AgCuP2O6 (C2/c) was studied in ML-r2SCAN, where its effective mass of a hole (m*h) equals 14.6 m_e.